Surrogate-model predictions

formula; symmetry; case; theory; remark; result
β-trisilicon tetranitride; -; Zn_Si-Zr_Si pair; surrogate HSE06; shallow levels aren't counted; transition level ε(-1/0) measured from the VBM 0.82 eV
hafnium zirconate; Pc; K_Hf-La_Zr pair, ordered alloy; ML-predicted HSE06; -; pairing energy ((K_Hf–La_Zr)^{-2} from K_Hf^{-1} + La_Zr^{-1}, positive = bound) 0.2 eV
wurtzite gallium mononitride; -; Vac_N-Cl_i pair; ML-HSE06; shallow levels aren't counted; transition level ε(0/+1) measured from the VBM 2.09 eV
tungstenite (tungsten(IV) sulfide); P63/mmc; As_W-Sn_W pair; estimated HSE06; -; pairing energy (Fermi energy at the valence band edge, positive = bound) 0.03 eV
diamond cubic Si; Fd-3m; interstitial C next to interstitial Cu; ML-estimated HSE06; -; pairing energy (neutral defects, positive = bound) 1.4 eV
zirconium(IV) oxide; P42/nmc; Vac_Zr-mediated Ga_Zr diffusion, tetragonal, net charge -5; estimated r²SCAN; -; migration barrier 2.52 eV
2H-tungsten(IV) selenide; P63/mmc; Fe_W-Zn_W pair; ML-HSE06; -; pairing energy ((Fe_W–Zn_W)^{-1} from Fe_W^{0} + Zn_W^{-1}, positive = bound) 0.28 eV
wurtzite AlN; P63mc; Ag on Al's site next to Na on Al's site; ML-HSE06; shallow levels aren't counted; transition level ε(-2/-1) measured from the VBM 1.73 eV
zinc telluride; F-43m; diffusion of interstitial Cu, zinc-blende, doubly positive; surrogate r²SCAN; -; migration barrier 0.36 eV
monoclinic hafnium(IV) oxide; P21/c; Zr_Hf-Be_i pair; estimated HSE06; -; pairing energy (Fermi energy at mid-gap, positive = bound) 0.05 eV
platinum; Fm-3m; Vac_Pt-mediated S_Pt diffusion, fcc; estimated r²SCAN; -; migration barrier 0.69 eV
titanium(IV) oxide; P42/mnm; diffusion of interstitial Pd, rutile, net charge 0; ML-HSE06; -; migration barrier 0.62 eV